Learned estimates of DFT results for known or invented materials (not calculations)

- Y2PdPt3Ga4 in Cmmm, (131) surface plane: ML-r²SCAN E_surf 1.25 J/m2
- VNi6Sn in P4/mmm, (113) surface plane: ML-r²SCAN E_surf 2.08 J/m2